Estimated by a model fitted to DFT

1. diamond cubic Si (space group Fd-3m), interstitial Cu next to interstitial vanadium (V, which isn't a vacancy): ML-estimated HSE06 (remark: shallow levels aren't counted) ε(1+/0) − E_v 0.69 eV
2. wurtzite AlN (space group P63mc), I on N's site next to a vacancy of N: ML-estimated HSE06 (remark: shallow levels aren't counted) ε(1−/2−) − E_v 5.47 eV
3. 3C-silicon carbide (space group F4̄3m, #216), Zn_C–O_Si center: ML-predicted HSE06 (remark: shallow levels aren't counted) ε(2+/1+) − E_v 0.18 eV
4. wurtzite beryllium oxide (space group P6₃mc, #186), Cuᵢ–C_O center: ML-estimated HSE06 (remark: shallow levels aren't counted) ε(1+/0) − E_v 3.73 eV
5. beta-silicon nitride (space group P6₃/m, #176), Cᵢ–P_N center: surrogate HSE06 (remark: shallow levels aren't counted) ε(2+/1+) − E_v 1.51 eV
6. monoclinic HfO2 (space group P21/c), Br on O's site next to Mo on Hf's site: estimated HSE06 (remark: shallow levels aren't counted) ε(5+/3+) − E_v 0.28 eV
7. tungstenite (tungsten disulfide) (space group P6₃/mmc, #194), v_W–Ti_W center: ML-estimated HSE06 (remark: shallow levels aren't counted) acceptor ionization energy (0/1−) 0.06 eV
8. cubic boron arsenide, Oᵢ–Mo_B center: ML-HSE06 (remark: shallow levels aren't counted) ε(3+/2+) − E_v 0.11 eV
9. zinc oxide, Cᵢ–Cl_O center: ML-HSE06 (remark: shallow levels aren't counted) ε(2+/1+) − E_v 1.1 eV
10. hexagonal boron nitride, S_N–Lu_B center: estimated HSE06 (remark: shallow levels aren't counted) acceptor ionization energy (0/1−) 4.77 eV
11. gallium arsenide, Niᵢ–Sr_Ga center: ML-estimated HSE06 (remark: shallow levels aren't counted) ε(1+/0) − E_v 0.33 eV
12. low quartz (silica), Naᵢ–Kᵢ center: estimated HSE06 (remark: shallow levels aren't counted) ε(2+/0) − E_v 5.13 eV
13. hafnium silicate (space group I4₁/amd, #141), P_O–B_Si center: ML-estimated HSE06 (remark: shallow levels aren't counted) acceptor ionization energy (0/1−) 3.67 eV
14. cubic Y2O3 (space group Ia-3), Si on O's site next to Te on O's site: surrogate HSE06 (remark: shallow levels aren't counted) ε(1−/2−) − E_v 4.07 eV
15. hexagonal La2O3 (space group P-3m1), Re on La's site next to Ta on La's site: surrogate HSE06 (remark: shallow levels aren't counted) ε(2−/3−) − E_v 5.02 eV
16. alpha-Al2O3 (space group R-3c), S on O's site next to Ti on Al's site: ML-estimated HSE06 (remark: shallow levels aren't counted) ε(1+/0) − E_v 4.16 eV
17. IGZO (space group P2/m, #10), Fe_Ga–Be_Zn center, compositionally ordered alloy: surrogate HSE06 (remark: shallow levels aren't counted) acceptor ionization energy (0/1−) 2.72 eV
18. ceria (CeO₂) (space group Fm3̄m, #225), Hᵢ–K_Ce center: surrogate HSE06 (remark: shallow levels aren't counted) ε(2+/1+) − E_v 0.54 eV
19. zirconium silicate (space group I4₁/amd, #141), Zn_Si–Ca_Si center: ML-HSE06 (remark: shallow levels aren't counted) ε(2−/3−) − E_v 2.62 eV
20. monoclinic gallium oxide, Mo_Ga–Fe_Ga center: ML-HSE06 (remark: shallow levels aren't counted) acceptor ionization energy (0/1−) 3.84 eV
21. anatase titanium dioxide, Cᵢ–v_O center: estimated HSE06 (remark: shallow levels aren't counted) ε(6+/4+) − E_v 2.52 eV
22. magnesium oxide, Liᵢ–Feᵢ center: ML-HSE06 (remark: shallow levels aren't counted) ε(2+/1+) − E_v 4.32 eV
23. cubic scandium oxide, La_Sc–Ge_Sc center: surrogate HSE06 (remark: shallow levels aren't counted) ε(1−/3−) − E_v 5.4 eV
24. monoclinic ZrO2 (space group P21/c), Ga on O's site next to W on Zr's site: estimated HSE06 (remark: shallow levels aren't counted) ε(3+/2+) − E_v 2.33 eV